# Learned estimates of DFT results for materials that may not exist (not first-principles results)

ML-r²SCAN run on In2TcBa [Cmcm] finished: bulk modulus = 45.5 GPa